Learned estimates of DFT results for real and hypothetical materials (not first-principles results).

La3Pd4 (R-3), (11-20) surface / ML-DFT-PBEsol / E_surf 1.06 J/m²
Ca2InNbO6 (P1), (101) slab / ML-r2SCAN+rVV10 / E_surf 1.46 J/m²
ZnPbWO6 (P-31c) / ML-DFT-r2SCAN / predicted band gap 1.83 eV
Mg2Al5 (C2/c), magnesium–aluminum anti-site defect pair, charge: 0 / ML-DFT-r2SCAN / E_f (close antisite pair) 0.18 eV
LiGdSi2N4 (I-4), In incorporated on the Gd sublattice, under the most favorable growth conditions for the defect / ML-r2SCAN with HSE06 band edges (remark: further charges may be stable) / formation energy with the Fermi level at midgap 0.87 eV
Zn2MnTe3 (Cc), (010) slab / ML-r2SCAN+rVV10 / E_surf 0.46 J/m²
InGa7O12 (P-1), vanadium incorporated on the In sublattice, under the most favorable growth conditions for the defect / ML-r2SCAN with HSE06 band edges (remark: further charges may be stable) / formation energy with the Fermi level at midgap -0.66 eV
ErLiSe2 (I41md) / ML-DFT-HSE06 (remark: 4f levels left out) / predicted band gap 2.27 eV
largely disordered Hf3La/amorphous Al2O3 interface / ML-DFT-r2SCAN (remark: a learned potential made the glass; this method failed a lab check) / Φ_m,eff 3.36 eV
K6AlAs2 (Ibam), (011) slab / ML-RPBE / E_ad of H using RPBE -0.18 eV
PdPtAuAl (P4mm), vacancy-mediated Al self-diffusion, path: the easiest / ML-r2SCAN on a learned potential's paths / migration energy barrier 1.50 eV
MgCuGe (F-43m), (110) surface / ML-DFT-r2SCAN / E_vac − E_F 4.27 eV
Ag21Cu3Si7BO32 (R3), (0001) slab / ML-DFT-r2SCAN / E_surf 0.64 J/m²
Ba3(SH)4S (P-3m1) / ML-DFT-HSE06 / electronic part of the relative permittivity (ε_el) 3.51
Mg3MnCu2 (Fd-3m) / ML-DFT-r2SCAN (remark: without LO-TO splitting) / highest optical phonon frequency at Γ 292 cm⁻¹
hexagonal WS2(0001)/orthorhombic YScO3(001) interface, lattice match 4 / ML-r2SCAN+rVV10 (remark: this method failed a lab check) / W_sep 0.41 J/m²